Machine-learning estimates, not calculations

cubic trivanadium silicide (100)/orthorhombic SrSi6N8(100) by surrogate r2SCAN+rVV10 (remark: this method failed a lab check: work of separation) -> work of separation 3.24 J/m^2
B-terminated aluminum diboride (0001) (aluminium diboride structure) with a lead(111) overlayer by surrogate r2SCAN+rVV10 (remark: this method has passed no lab check, and failed one on pairs that react) -> work of separation 1.33 J/m^2
R-3m PdCoO2(0001) on F-43m SiGe(110) by surrogate r2SCAN+rVV10 (remark: this method failed a lab check: work of separation) -> work of separation 4.36 J/m^2
rhombohedral trinickel diselenide (10-11)/cubic xenon(110) by surrogate r2SCAN+rVV10 (remark: this method failed a lab check: work of separation) -> work of separation 0.17 J/m^2
fcc gold(100)/cubic lanthanum hexaboride (111) by surrogate r2SCAN+rVV10 -> work of separation 1.9 J/m^2
cubic tantalum nitride (100)/trigonal hafnium disulfide (0001) by surrogate r2SCAN+rVV10 (remark: this method failed a lab check: work of separation) -> work of separation 1.39 J/m^2
tetragonal pentatungsten trisilicide (110)/413 MAX phase AlTi4N3(0001) by surrogate r2SCAN+rVV10 -> work of separation 5.3 J/m^2
α-Pt2Si(101)/B2 TiRe(110) by surrogate r2SCAN+rVV10 -> work of separation 4.08 J/m^2
Fm-3m TaC(100) on I4/mcm Ni2B(211) by surrogate r2SCAN+rVV10 -> work of separation 3.36 J/m^2
CrB-type nickel monoboride (010)/hexagonal InGaO3(0001) by surrogate r2SCAN+rVV10 (remark: this method failed a lab check: work of separation) -> work of separation 0.89 J/m^2
cubic dysprosium oxide (110)/rhombohedral magnesium cyanamide (11-20) by surrogate r2SCAN+rVV10 -> work of separation 1.2 J/m^2
titanium disilicide (111) (C54 structure) with a Pt3Sn(111) overlayer by surrogate r2SCAN+rVV10 (remark: this method has passed no lab check, and failed one on pairs that react) -> work of separation 3.03 J/m^2